Machine-learning estimates, not calculations

We ran ML-estimated r2SCAN+rVV10 on P4/mmm PdHg(110) on P6222 NbGe2(0001) and found that its work of separation is 2.37 J/m². We ran ML-estimated r2SCAN+rVV10 on a BaBiO$_3$(10-1) (C2/m)/SnF$_3$(110) (Fm-3m) stack and found that its work of separation is 1.57 J/m². When a Dy(0001) (P6$_3$/mmc)/NdPt$_2$(110) (Fd-3m) stack is calculated with ML-estimated r2SCAN+rVV10, the work of separation is 3.45 J/m². We ran ML-estimated r2SCAN+rVV10 on a VRh$_3$(111) (Pm-3m)/ZrRh$_3$(111) (Pm-3m) stack and found that its work of separation is 5.38 J/m². We ran ML-estimated r2SCAN+rVV10 on a ThSe(100) (Fm-3m)/ScVO$_4$(110) (I4$_1$/amd) stack (remark: this method failed a lab check: work of separation) and found that its work of separation is 1.66 J/m². When a SiGe(110) (F-43m)/Li$_2$Te(110) (Fm-3m) stack is calculated with ML-estimated r2SCAN+rVV10, the work of separation is 0.83 J/m². We ran ML-estimated r2SCAN+rVV10 on a Pt$_2$Si(112) (I4/mmm)/PdSe$_2$(001) (Pbca) stack (remark: this method failed a lab check: work of separation) and found that its work of separation is 1.07 J/m². We ran ML-estimated r2SCAN+rVV10 on Pd(111) bonded to In$_2$O$_3$(0001) (corundum structure) (remark: this method failed a lab check: a work of adhesion's change between two substrates) and found that its work of separation is 1.44 J/m². When a NiSi$_2$(111) (Fm-3m)/Ar(111) (Fm-3m) stack is calculated with ML-estimated r2SCAN+rVV10 (remark: this method failed a lab check: work of separation), the work of separation is 0.18 J/m². We ran ML-estimated r2SCAN+rVV10 on a Si$_3$N$_4$(10-10) (P6$_3$/m)/BaF$_2$(111) (Fm-3m) stack and found that its work of separation is 1.39 J/m². When a TaO$_2$(100) (P4$_2$/mnm)/TiH$_2$(112) (I4/mmm) stack is calculated with ML-estimated r2SCAN+rVV10, the work of separation is 1.37 J/m². We ran ML-estimated r2SCAN+rVV10 on a V$_3$S(110) (I-42m)/WB(001) (I4$_1$/amd) stack and found that its work of separation is 4.2 J/m².